# Estimates from a network trained on simulations for known or invented materials (not first-principles results)

[ML-r2SCAN] Cu3 La3 P4 (I-43d): hole mass = 0.98 m_e
[ML-r2SCAN+rVV10] Ca1 Cd1 Rb2 Sb2 (Ibam): hole mass = 1.15 m_e
[ML-r2SCAN] Ag2 Ba1 Cu3 O12 Re2 (P-1): hole mass = 5.7 m_e
[ML-r2SCAN] Li4Sb3NbO12 (R3): hole mass = 5.2 m_e
[ML-r2SCAN] Ho3Al5O12 (Ia-3d): hole mass = 4.0 m_e
[ML-r2SCAN] Ca1 Ni14 O16 Zn1 (P1): hole mass = 2.95 m_e
[ML-r2SCAN+U] Cu4FeTiO6 (C2/m): hole mass = 5.0 m_e
[ML-r2SCAN+U] LuSnF7 (P21/c): hole mass = 21.2 m_e
[ML-r2SCAN+rVV10] Ba1 P2 Sn1 (I-42d): hole mass = 0.41 m_e
[ML-r2SCAN] Mg2CaS3 (Fdd2): hole mass = 1.59 m_e
[ML-HSE06 with spin-orbit coupling where it matters, averaged at 300 K, over all directions] Hf1 La2 N4 Zn1 (Cm): mean hole mass in HSE06 = 0.98 mₑ
[ML-r2SCAN] Ag1 O5 P1 Pm1 (C2/c): hole mass = 4.6 m_e
[ML-r2SCAN+rVV10, without spin-orbit coupling, averaged at 300 K, over all directions] Be1 Te2 Zn1 (Pna2_1): mean hole mass = 0.53 mₑ
[ML-r2SCAN+rVV10] Mn2 Se4 Si1 (I-4): hole mass = 2.11 m_e
[ML-HSE06 with spin-orbit coupling where it matters, averaged at 300 K, over all directions] Ba1 In2 Te2 (R-3m), carriers: both: mean hole mass in HSE06 = 0.203 mₑ
[ML-r2SCAN+rVV10] Cl4 K1 Na1 Sr1 (Imma): hole mass = 3.9 m_e